# Machine-learning estimates

- InAs/In0.25Al0.75As0.1875P0.8125 on InP(001): ML-HSE06 + SOC predicted second layer's gap 1.64 eV
- tetragonal TeVO₄ [I4₁md]: ML-r2SCAN and HSE06 elastic constant (C11) 278 GPa
- monoclinic Ba₃Ga₂As₄ [C2/m]: ML-r2SCAN meta-GGA resistivity times mean free path along best axis 241 ×10⁻¹⁶ Ω m²
- InSiAs [Imm2]: ML-r2SCAN+rVV10 transverse sound speed 2.79 km/s
- W7ReC8 [P-6m2]: ML-r2SCAN meta-GGA magnetisation 0.012 T
- triclinic CdGa₂TeSe₃ [P1], 300 K: ML-r2SCAN+rVV10 four phonon percent of heat carrying phonons scattering 9.8
- monoclinic RaCu₄O₆ [P2₁]: ML-r2SCAN+U transverse sound speed 2.12 km/s
- La12SnO20 [I23], Gd on La's site: ML-r2SCAN, against HSE06's band edges defect's deepest level, from the nearer band edge 0.73 eV